Within ML-DFT-r2SCAN, Mg2Zr8TeO20 (space group P1) is found to have an estimated band gap of 3.19 eV.
Within ML-r²SCAN+rVV10 with HSE06 band edges, a DyCl3(001) [Cmcm]/Si(100) [Fd-3m] junction (remark: 4f levels left out) is found to have a valence-band offset (DyCl3 minus Si) of -3.37 eV.
a Hf5Te4(110) [I4/m]/HoTe(100) [Fm-3m] stack was studied in ML-r²SCAN+rVV10 (remark: this method failed a lab check), where its ideal work of separation equals 0.91 J m-2.
Within ML-DFT-r2SCAN, crystalline Hf3NbC4 on amorphous ZrO2 (remark: a learned potential made the glass; this method failed a lab check) is found to have an EWF of 4.08 eV.
Within ML-r²SCAN+U, a neutral vacancy on the molybdenum sublattice in Mo7(AsO4)6 (space group P-1) (Mo-rich) is found to have a formation energy E_f of 2.68 eV.
Within ML-DFT-r2SCAN, Mg5Pt6Sn (space group Cmmm) is found to have a modulus of rigidity of 64 GPa.
amorphous Si42Zr38Hf20 oxide was studied in ML-r²SCAN with HSE06's shift (remark: a learned potential made the glass; this method failed a lab check), where its estimated Tauc gap equals 5.56 eV.
RbSnF5 (space group C2/c) was studied in ML-DFT-r2SCAN, where its static k value equals 5.27.
Within ML-r²SCAN with HSE06 band edges, interstitial Mn in Mn2Ag8GeBi4O16 (space group P-31m) (in the growth that favours it most) (remark: further charges may be stable) is found to have a defect formation enthalpy with the Fermi energy at midgap of 3.41 eV.
Within ML-r²SCAN with HSE06's shift, amorphous Zr69La16Y15 oxide (remark: a learned potential made the glass; this method failed a lab check) is found to have an estimated Tauc gap of 5.20 eV.
Within ML-r²SCAN+rVV10 with HSE06 band edges, a K(100) [Im-3m]/AlNbO4(110) [C2/m] Schottky contact (remark: this method failed a lab check) is found to have a φBn of 0.37 eV.
Within ML-DFT-r2SCAN, RhTe2 on GaSb(001) is found to have a γ_int of 0.48 J m-2.
Within an ML model of an optimally tuned hybrid with spin-orbit coupling, Al2Cu3As3O11 (space group P4/n) is found to have an estimated band gap of 3.90 eV.
Within ML-r²SCAN+rVV10, SbAs8H15C12S (space group P21) is found to have a hole mass of 3.11 m_0.
the rock salt-type KBr(001)/Au(001) interface was studied in ML-r²SCAN+rVV10 (remark: this method failed a lab check), where its ideal work of separation equals 0.45 J m-2.
Within ML-DFT-r2SCAN, MgIrTeO6 (space group P-31c) is found to have an average electron effective mass of 6.4 m_0.
Within ML-DFT-r2SCAN, non-crystalline Ti0.72Bi0.16La0.12Ox (remark: a learned potential made the glass) is found to have a static dielectric constant of 31.3.
a-SiN0.266 (mass density 2.618 g cm⁻³) was studied in ML-DFT-r2SCAN (remark: a learned potential made the glass), where its static dielectric constant equals 16.8.
Within ML-DFT-r2SCAN, La3RhAg (space group Cmcm) is found to have an estimated band gap of 0.00 eV.
Ba3B2WO9 (space group P-3m1) was studied in ML-DFT-r2SCAN, where its average electron effective mass equals 2.12 m_0.
Within ML-r²SCAN+rVV10, amorphous Si51Ba36Zr13 oxide (remark: a learned potential made the glass) is found to have a ΔE_form of -3.24 eV atom⁻¹.
Within ML-DFT-r2SCAN, the crystalline NbTc/a-ZrO2 interface (remark: a learned potential made the glass; this method failed a lab check) is found to have an EWF of 3.89 eV.
Within ML-r²SCAN+rVV10 with HSE06 band edges, Fm-3m HfN(100) on C2/m HgCdO2(11-1) (remark: this method failed a lab check) is found to have a φBn of -0.03 eV.
Within ML-r²SCAN+rVV10, h-BN monolayer on a Ti2CCl2 electrode is found to have an unrelaxed work of adhesion of 0.26 J m-2.
A dilute Ir solute in In (space group I4/mmm) was studied in ML-DFT-r2SCAN, where its solution energy relative to the elemental solute equals 0.75 eV.
Within an ML model of the study of adsorption in HSE06+D4 (starting from r²SCAN's structures), the (011) surface plane of Li3Sr3La5O12 (space group Pm) is found to have an OH adsorption energy (HSE06+D4) of 0.38 eV.
the crystalline W3Ru/a-Al2O3 interface, with 4.5 interfacial O atoms per nm² was studied in ML-DFT-r2SCAN (remark: a learned potential made the glass; this method failed a lab check), where its EWF equals 4.72 eV.
a-Al10.6Ti10.2Lu8.8Hf6.9O63.4 was studied in ML-DFT-r2SCAN (remark: a learned potential made the glass), where its static dielectric constant equals 16.7.
Within ML-DFT-r2SCAN, the (11-1) surface of PbTi3O8 (space group P2) is found to have a specific surface energy of 1.03 J m-2.
Within ML-DFT-r2SCAN, RhTi6S12 (space group C2/m) is found to have an estimated band gap of 0.00 eV.
Within ML-DFT-r2SCAN, the LuN/a-HfO2 interface (remark: a learned potential made the glass; this method failed a lab check) is found to have an EWF of 3.80 eV.
Ni7As8 (space group P2/m) was studied in ML-DFT-r2SCAN, where its estimated band gap equals 0.00 eV.